* Au2 Ge1 Se1 Te2 (Imm2): ML-r2SCAN+rVV10 estimated bandgap 0.00 eV
* GaSi2O4(SbO4) (P32): ML-r2SCAN+rVV10 estimated bandgap 3.75 eV
* Ga2 In12 Pd5 (Immm): ML-DFT (r2SCAN) estimated bandgap 0.00 eV
* Bi2 He1 O7 Ti2 (Fd3̄m): ML-DFT (r2SCAN) estimated bandgap 2.95 eV
* CdZnSb (C2/m): ML-r2SCAN+rVV10 estimated bandgap 0.00 eV
* NiSnSe3 (R-3): ML-r2SCAN+rVV10 estimated bandgap 0.23 eV
* Nb4Al5Ga5 (P4/mbm): ML-DFT (r2SCAN) estimated bandgap 0.00 eV
* Al1 In4 Li3 (R3̄m): ML-DFT (r2SCAN) estimated bandgap 0.00 eV